formula; symmetry; system; theory; remark; result
Li6PS5Br; Cc; -; ML-r²SCAN; -; electronic dielectric constant 3.6
Mg2HfO4; P-3m1; -; an ML model of an optimally tuned hybrid; -; predicted bandgap energy 6.4 eV
GaFeSb2O8; I41md; -; ML-r²SCAN; -; direction-averaged phonon thermal conductivity of the isotopically pure crystal at 300 K from the Boltzmann transport equation with r2SCAN 21 W m-1 K-1
Mn3SnN; Pm-3m; neutral N vacancy (V_N), N-rich growth conditions; ML-r²SCAN; -; energy of formation 1.7 eV
HfTi2Fe3P3; P-3m1; (01-12) surface plane; ML-RPBE; -; RPBE-calculated adsorption energy E_ads for OH -1.5 eV
P63/mcm Hf5Ge3(10-10) on R-3m B(01-12); -; -; ML-r2SCAN+rVV10 with HSE06 band edges; this method failed a lab check; n-type barrier height 1.2 eV
Tb3Au3Sb4; I-43d; -; ML-r²SCAN; -; rigidity modulus 43 GPa
NaCuPO4; P21/c; at 300 K; ML-r²SCAN; -; κ_L (isotopically pure) 2.0 W m-1 K-1
La2SbO2; I4/mmm; -; ML-LDA; -; bulk modulus 71 GPa
Ge0.14Te0.13Se0.73 glass; -; -; ML-r2SCAN+rVV10; a learned potential made the glass; ΔE_form 0.0 eV atom⁻¹
KBa2FeGe2O8; P-3m1; -; ML-r2SCAN+U; -; hole effective mass 4 m_0
CaFeHf(PO4)3; P-1; -; ML-r2SCAN+U; -; hole effective mass 8 m_0
Cs2KPuBr6; Fm-3m; -; ML-r2SCAN+rVV10; -; hole effective mass 22 m_0
Cu2InSiTe3S; Cm; Te vacancy (V_Te), growth conditions giving the lowest defect formation energy; ML-r2SCAN with HSE06 band edges; further charges may be stable; formation energy ΔE_f with the Fermi level at the center of the bandgap 1.6 eV
I4/mcm CuAl2(110) on R-3m BaGeF6(11-20); -; -; ML-r2SCAN+rVV10 with HSE06 band edges; this method failed a lab check; n-type barrier height 1.4 eV
Ca3Ge5Re4O6N10; R3m; (11-20) surface plane; ML-r²SCAN; -; ionization energy 4.7 eV